Estimated by a model fitted to DFT

| Crystal | Functional | Remark | W_sep [J m⁻²] |
|---|---|---|---|
| tetragonal TiAl3(101) grown on tetragonal Nb3Si(100) | surrogate r²SCAN+rVV10 | - | 3.75 |
| I4/mmm In(001) on Cmcm HfGe2(001) | surrogate r²SCAN+rVV10 | - | 1.39 |
| Rh(001) in contact with rock salt-type NaF(110) | surrogate r²SCAN+rVV10 | this method failed a lab check: a work of adhesion's change between two substrates | 0.74 |
| hexagonal BaAg5(0001) grown on cubic Mo3Ga(110) | surrogate r²SCAN+rVV10 | - | 2.61 |
| Fm-3m K2PdCl6(110) on F-43m BAs(110) | surrogate r²SCAN+rVV10 | - | 0.92 |
| I41/a CaWO4(101) on I4/mmm Sr2ZnN2(110) | surrogate r²SCAN+rVV10 | - | 1.23 |
| P42/mnm CoGa3(001) on Fddd TiGe2(010) | surrogate r²SCAN+rVV10 | - | 2.67 |
| vacancy-ordered double perovskite Cs2ZrCl6(110) grown on SiO2(110) (I-42d) | surrogate r²SCAN+rVV10 | - | 0.9 |